According to ML-DFT (r2SCAN), PtSi₂Al [Cmcm] has a stiffness matrix element C66 of 55 GPa.
At the ML-hybrid DFT (HSE06) level, Cs3RbSb4Se8 [Cc] shows a predicted spin-orbit-corrected direct band-gap energy of 2.1 eV.